# Properties predicted by machine learning (not first-principles results)

Q: What does ML-r2SCAN+rVV10 give for Ba3Sr3In4S12 in Cm (at 300 K)?
A: The isotopically pure lattice thermal conductivity is 0.80 W/(m K).

Task: estimate the ML-r2SCAN+rVV10 result for ordered AgScTe1.5S0.5 in C2, monoclinic (temp. 300 K).
Answer: isotopically pure lattice thermal conductivity 0.57 W/(m K)

Task: estimate the ML-r2SCAN+U result for Np3VO7 (neptunium vanadium oxide) in P21, monoclinic (temp. 300 K).
Answer: isotopically pure lattice thermal conductivity 3.8 W/(m K)

Q: What does ML-DFT (r2SCAN) give for Ca2AlO3F in P4/nmm, tetragonal (temp. 300 K)?
A: The isotopically pure lattice thermal conductivity is 6.0 W/(m K).

Q: What does ML-r2SCAN+rVV10 give for Zn4BeS5 (zinc beryllium sulfide) in I-4, tetragonal?
A: The mean lattice thermal conductivity with one isotope of each element at 300 K by the Boltzmann equation in r2SCAN is 19.9 W/(m K).

Q: What does ML-DFT (r2SCAN) give for SrCa3CdO5 (strontium calcium cadmium oxide) in R3m, rhombohedral?
A: The mean lattice thermal conductivity with one isotope of each element at 300 K by the Boltzmann equation in r2SCAN is 5.9 W/(m K).

Q: What does ML-DFT (r2SCAN) give for Li2TlInSe4 (lithium thallium indium selenide) in P63mc, hexagonal (temperature: 300)?
A: The mean lattice thermal conductivity with one isotope of each element at 300 K by the Boltzmann equation in r2SCAN is 3.3 W/(m K).

Task: estimate the ML-DFT (r2SCAN) result for SrZnZr2N4 in Cmcm (at 300 K).
Answer: isotopically pure lattice thermal conductivity 4.1 W/(m K)